# Predictions of a model fitted to DFT for known or invented materials (not calculations)

Calculations on rhombohedral Ag2Au3F6 (R-3c) with ML-r2SCAN yield a K/G of 5.75. With ML-r2SCAN, we obtain for Nb4BTe5 (C2/m) a R(550 nm) of 42.7 %.